BaMn3Si2 in P63/mmc by ML-DFT-r2SCAN -> ε″ (interband, 0.5 eV) 28.0